LaYSc2 [Amm2] was studied in ML-r2SCAN meta-GGA, where its K0 equals 39.6 GPa.
double-layer GaNH3F3 was studied in ML-r2SCAN+rVV10 (remark: this method failed a lab check), where its ideal work of separation equals 0.538 J m-2.
Within ML-r2SCAN meta-GGA, Rb4CdV5O15Cl [P4, no. 75] is found to have an estimated energy band gap of 2.64 eV.
Within ML-HSE06 hybrid DFT, magnesium replacing yttrium (Mg_Y) in Y2(CN2)3 [R-3c, no. 167] (remark: further charges may be stable) is found to have a (−1/0) acceptor level above the valence band of 0.71 eV.
Lu2Te4O11 [C2/c, no. 15] was studied in ML-r2SCAN+U, where its shear modulus equals 42.8 GPa.
the ZnCdSe (37.5% Zn)/InAlAs (31.25% In) heterojunction on a (001) InP substrate was studied in ML-HSE06 + spin-orbit coupling (remark: this method failed a lab check), where its conduction band offset Ec(In0.3125Al0.6875As) − Ec(Zn0.375Cd0.625Se) equals 0.72 eV.
Within an ML model of a dielectric-dependent hybrid + spin-orbit coupling, the BiAlO3/KNbO3 heterojunction on a (001) SrGeO3 substrate (remark: this method failed a lab check) is found to have a conduction band offset Ec(KNbO3) − Ec(BiAlO3) of -0.60 eV.
Within an ML model of a dielectric-dependent hybrid + spin-orbit coupling, the β-Al0.75In0.25GaO3/β-AlGaO3 heterojunction on a (010) β-In0.25Ga1.75O3 substrate (remark: this method failed a lab check) is found to have a valence band offset Ev(β-Al0.75In0.25GaO3) − Ev(β-AlGaO3) of 0.01 eV.
amorphous 86.9Bi2O3–13.1BaO (mol%) was studied in ML-r2SCAN+rVV10 (remark: a learned potential made the glass), where its dens. equals 8.03 g/cm^3.
Within ML-r2SCAN meta-GGA, CaBe2C3N6 [P-1, no. 2] (temperature: 300) is found to have an average lattice thermal conductivity κL at 300 K without isotope scattering (Boltzmann transport equation, r2SCAN) of 6.0 W m⁻¹ K⁻¹.
Ba2AuGa5 [Cmcm] was studied in ML-r2SCAN meta-GGA, where its formation energy equals -0.53 eV per atom.
Within ML-r2SCAN+rVV10, double-layer NaOAg (remark: this method failed a lab check) is found to have an ideal work of separation of 0.355 J m-2.